Estimates, from a fitted model

# ML-estimated unit-cell parameter a [Å]; ML-estimated volume per atom [Å³]; ML-estimated bulk modulus [GPa]
CaSi2Te2 [I4/mmm] 5.483 27.6 36.6
DyNi2Br2N [I4/mmm] 4.459 19.73 38.3
GeNiBi [F-43m] 6.64 19.00 94
K6InS4Cl [P63mc] 10.06 29.8 22.7
SrAlPO5 [P3121] 7.60 12.26 97
Pr2Sc17 [P63/mmc] 5.052 25.8 53
WRhPt2 [P4/mmm] 3.213 14.53 295
Nb0.089Ni0.911 [Fm-3m] 6.95 11.40 205
Zn3Ru0.05Ni19.95B6 [Fm-3m] 10.94 9.96 215
Sr2CrSbO6 [Fm-3m] 6.75 12.28 164
Cs2NaGaF6 [Fm-3m] 8.78 16.99 35.9
Yb1.85Er0.15Pt2O7 [Fd-3m] 10.76 11.76 207
Al13Na7 [R-3m] 7.18 21.1 46.9
MgRh2O [Fm-3m] 4.656 11.94 189
Ta0.7Sc0.3Al3 [I4/mmm] 4.013 16.38 117
ZrCuSO [P4/nmm] 3.644 14.36 118
Mn2IrGe [F-43m] 5.817 13.60 176
Gd2Al4CuGe2 [I4/mmm] 4.202 19.21 81
NaNi2S2 [I4/mmm] 3.736 16.12 57
Hf2F [I4/mcm] 5.656 16.94 136
ScSi2Os3 [P6/mmm] 6.42 14.69 245
Ni2NaOsF6 [Fm-3m] 7.33 11.92 83
Ni0.98Co0.02Sb0.98As0.02S [P213] 6.298 17.25 95
LaCd3 [Pm-3m] 5.810 25.1 53
Nb2SnSb [P63/mmc] 4.391 20.4 123
Sr3Ta2FeO9 [P-3m1] 5.174 12.88 154
Eu2Ge2PdS6O [P-421m] 9.68 22.5 49.5
Mn2.36Fe0.51Ge0.09Pt1.04 [Pm-3m] 4.443 14.18 123
TeGa6 [P4/nbm] 9.53 23.0 48.5
Ba3W [P4/mmm] 5.401 47.1 12.9
Eu3.8Sc0.2Br6O [P63mc] 9.71 28.4 33.4
K0.3Cs0.7TbS2 [R-3m] 4.167 28.3 45.1